Surrogate-model predictions

surrogate HSE06 gives substitutional Na on the Hf sublattice beside B on the Hf site in HfO2 (Pca21) a binding energy of the pair in charge state -1 of 1.58 eV.
ML-estimated r2SCAN gives vacancy-mediated fluorine diffusion in SiC (F-43m) (3C, on Si's site, paired with a vacancy of Si, charge +1) a migration enthalpy of 6.71 eV.